Surrogate-model predictions

[surrogate r²SCAN+rVV10] O-terminated delafossite-type PtCoO2(01−11)–Ce(111) interface (remark: this method has passed no lab check, and failed one on pairs that react): work of separation (WoS) = 4.1 J/m^2
[surrogate r²SCAN+rVV10] film of P4/mmm NbIr(101) on I4/mcm W5Si3(101): work of interfacial separation = 4.65 J/m^2
[surrogate r²SCAN+rVV10] film of Pnma Nb2C(011) on P63/mmc Ti(10-11): work of interfacial separation = 4.14 J/m^2
[surrogate r²SCAN+rVV10] film of R-3c Ni3C(10-14) on P4/mcc NbTe4(110): work of interfacial separation = 2.27 J/m^2
[surrogate r²SCAN+rVV10] film of Pm-3m TmMg(100) on Pnma Pd3B(001): work of interfacial separation = 3.72 J/m^2
[surrogate r²SCAN+rVV10] film of C2/m TaSb2(10-1) on P6222 NbGe2(10-10): work of interfacial separation = 1.52 J/m^2
[surrogate r²SCAN+rVV10] I-43d Y2C3(100) on I41/a BaWO4(001) (remark: this method failed a lab check: work of separation): work of interfacial separation = 1.01 J/m^2
[surrogate r²SCAN+rVV10] Pm-3m BaMoO3(110) on I41/amd YSi2(103): work of interfacial separation = 1.15 J/m^2
[surrogate r²SCAN+rVV10] film of I4/mmm TiAl3(001) on Pnma PdGe(101): work of interfacial separation = 2.84 J/m^2
[surrogate r²SCAN+rVV10] film of Pm-3m NbRh3(100) on P21/m HfSe3(001) (remark: this method failed a lab check: work of separation): work of interfacial separation = 2.16 J/m^2
[surrogate r²SCAN+rVV10] film of Pm-3m ZrRh3(100) on I4/mmm WSi2(110): work of interfacial separation = 5.01 J/m^2
[surrogate r²SCAN+rVV10] film of P4/nmm ZrSiSe(001) on R-3c PrAlO3(01-12) (remark: this method failed a lab check: work of separation): work of interfacial separation = 0.71 J/m^2
[surrogate r²SCAN+rVV10] film of I41md NbAs(001) on Fm-3m SrF2(110) (remark: this method failed a lab check: work of separation): work of interfacial separation = 0.83 J/m^2
[surrogate r²SCAN+rVV10] Fm-3m BaO(100) on I-42d CuPN2(101): work of interfacial separation = 1.64 J/m^2
[surrogate r²SCAN+rVV10] film of Pm-3m SrTiO3(110) on Cmme Pb2OClF(010): work of interfacial separation = 0.67 J/m^2
[surrogate r²SCAN+rVV10] film of Fm-3m ErSb(100) on Fm-3m Au(100): work of interfacial separation = 1.81 J/m^2
[surrogate r²SCAN+rVV10] Fm-3m LaTe(100) on R32 Ni3S2(10-11): work of interfacial separation = 1.63 J/m^2
[surrogate r²SCAN+rVV10] film of C2/m Ni3Sn4(100) on I4/mmm In(101): work of interfacial separation = 2.1 J/m^2
[surrogate r²SCAN+rVV10] Cmcm BaZnOS(010) on P4/nmm BaHCl(001): work of interfacial separation = 0.3 J/m^2
[surrogate r²SCAN+rVV10] Fm-3m Cs2TeCl6(110) on Fm-3m GeTe(110): work of interfacial separation = 0.24 J/m^2
[surrogate r²SCAN+rVV10] film of Amm2 BaTiO3(100) on P-3m1 La2O2Se(01-11): work of interfacial separation = 1.49 J/m^2
[surrogate r²SCAN+rVV10] film of Fm-3m LaSe(100) on P6222 NbGe2(0001): work of interfacial separation = 1.97 J/m^2
[surrogate r²SCAN+rVV10] film of Pnma Nb2C(100) on R-3m Y2C(0001): work of interfacial separation = 2.31 J/m^2
[surrogate r²SCAN+rVV10] film of R-3m SmSI(0001) on P4/nmm BiOBr(001): work of interfacial separation = 0.17 J/m^2
[surrogate r²SCAN+rVV10] film of P63/mmc Er(10-11) on Fm-3m ZrC(100): work of interfacial separation = 2.72 J/m^2
[surrogate r²SCAN+rVV10] film of P42/mnm IrO2(100) on Fm-3m Co2MnSn(100): work of interfacial separation = 3.91 J/m^2
[surrogate r²SCAN+rVV10] film of P-6m2 MoC(11-20) on Fd-3m LiGa(111): work of interfacial separation = 2.21 J/m^2
[surrogate r²SCAN+rVV10] film of Cmce Ga(100) on I-42d SiO2(110) (remark: this method failed a lab check: work of separation): work of interfacial separation = 1.1 J/m^2
[surrogate r²SCAN+rVV10] film of Cmcm HfTe5(010) on Fddd RuAl2(001) (remark: this method failed a lab check: work of separation): work of interfacial separation = 0.91 J/m^2
[surrogate r²SCAN+rVV10] Cmce Ga(100) on P6/mmm HfB2(10-11): work of interfacial separation = 2.45 J/m^2
[surrogate r²SCAN+rVV10] film of I4/mmm VNi3(001) on Fd-3m Ge(100) (remark: this method failed a lab check: work of separation): work of interfacial separation = 2.94 J/m^2
[surrogate r²SCAN+rVV10] film of Pm-3m NdCd(110) on Fd-3m YPt2(111): work of interfacial separation = 2.92 J/m^2